Ar (100) (Fm-3m)/MoSe2 (0001) (P63/mmc); ML-r²SCAN+rVV10 with HSE06 band edges; valence-band edge of Ar above that of MoSe2: -5.71 eV
CaO (100) (Fm-3m)/LiNbO2 (0001) (P63/mmc); ML-r²SCAN+rVV10 with HSE06 band edges; valence-band edge of CaO above that of LiNbO2: -2.84 eV
InNbO4 (010) (P2/c)/WSe2 (0001) (P63/mmc); ML-r²SCAN+rVV10 with HSE06 band edges; valence-band edge of InNbO4 above that of WSe2: -2.58 eV
AlP (110) (F-43m)/Cu2CdSiTe4 (001) (I-42m); ML-r²SCAN+rVV10 with HSE06 band edges; valence-band edge of AlP above that of Cu2CdSiTe4: -1.29 eV
MgTiO3 (01-12) (R-3)/CaHBr (001) (P4/nmm); ML-r²SCAN+rVV10 with HSE06 band edges; valence-band edge of MgTiO3 above that of CaHBr: -0.16 eV
HgF2 (100) (Fm-3m)/As2Se3 (010) (P21/c); ML-r²SCAN+rVV10 with HSE06 band edges; valence-band edge of HgF2 above that of As2Se3: -1.99 eV
P63/mmc InGaO3(11-20) on I4/mmm SrO2(001); ML-r²SCAN+rVV10 with HSE06 band edges; valence-band edge of InGaO3 above that of SrO2: -0.53 eV
ScTaO4 (010) (P2/c)/GeO2 (100) (P42/mnm); ML-r²SCAN+rVV10 with HSE06 band edges; valence-band edge of ScTaO4 above that of GeO2: 0.73 eV
CuScO2 (11-20) (P63/mmc)/As2Te3 (001) (C2/m); ML-r²SCAN+rVV10 with HSE06 band edges; valence-band edge of CuScO2 above that of As2Te3: -0.62 eV
CuAlS2 (101) (I-42d)/BN (0001) (P63/mmc); ML-r²SCAN+rVV10 with HSE06 band edges; valence-band edge of CuAlS2 above that of BN: 0.59 eV
BaO (100) (Fm-3m)/YNiBi (110) (F-43m); ML-r²SCAN+rVV10 with HSE06 band edges; valence-band edge of BaO above that of YNiBi: -3.08 eV
CsCl (110) (Pm-3m)/RuSb2 (101) (Pnnm); ML-r²SCAN+rVV10 with HSE06 band edges; valence-band edge of CsCl above that of RuSb2: -3.25 eV
Te (10-10) (P3121)/Cu2O (111) (Pn-3m); ML-r²SCAN+rVV10 with HSE06 band edges; valence-band edge of Te above that of Cu2O: 0.62 eV
SrF2 (111) (Fm-3m)/SrCaSn (100) (Pnma); ML-r²SCAN+rVV10 with HSE06 band edges; valence-band edge of SrF2 above that of SrCaSn: -7.15 eV
Pb2ZrTiO6 (100) (I4mm) [perovskite (110)]/Ca2Si (011) (Pnma); ML-r²SCAN+rVV10 with HSE06 band edges; valence-band edge of Pb2ZrTiO6 above that of Ca2Si: -2.97 eV
ScAl3N4 (010) (Cm) [wurtzite (11-20)]/Zn2PN3 (100) (Cmc21); ML-r²SCAN+rVV10 with HSE06 band edges; valence-band edge of ScAl3N4 above that of Zn2PN3: -0.17 eV
Nd2O2Se (01-11) (P-3m1)/Bi2O2S (110) (Pnnm); ML-r²SCAN+rVV10 with HSE06 band edges (remark: 4f levels left out); valence-band edge of Nd2O2Se above that of Bi2O2S: 0.22 eV
Ba4As2O (101) (I4/mmm)/ZrS2 (0001) (P-3m1); ML-r²SCAN+rVV10 with HSE06 band edges; valence-band edge of Ba4As2O above that of ZrS2: 1.20 eV
KSmS2 (10-14) (R-3m)/BaTe (100) (Fm-3m), fit 2; ML-r²SCAN+rVV10 with HSE06 band edges (remark: 4f levels left out); valence-band edge of KSmS2 above that of BaTe: -0.98 eV
NaI (100) (Fm-3m)/BaMoO4 (001) (I41/a); ML-r²SCAN+rVV10 with HSE06 band edges; valence-band edge of NaI above that of BaMoO4: 2.12 eV
Cu3VS4 (110) (P-43m)/SnF3 (110) (Fm-3m), fit 2; ML-r²SCAN+rVV10 with HSE06 band edges; valence-band edge of Cu3VS4 above that of SnF3: 2.15 eV
HfS2 (0001) (P-3m1)/KAuO2 (011) (Pmmm); ML-r²SCAN+rVV10 with HSE06 band edges; valence-band edge of HfS2 above that of KAuO2: -0.34 eV
SiO2 (001) (I-42d)/K2S3 (100) (Cmc21), fit 4; ML-r²SCAN+rVV10 with HSE06 band edges; valence-band edge of SiO2 above that of K2S3: -4.17 eV
MgCl2 (0001) (P-3m1)/SiC2N4 (111) (Pn-3m); ML-r²SCAN+rVV10 with HSE06 band edges; valence-band edge of MgCl2 above that of SiC2N4: -2.79 eV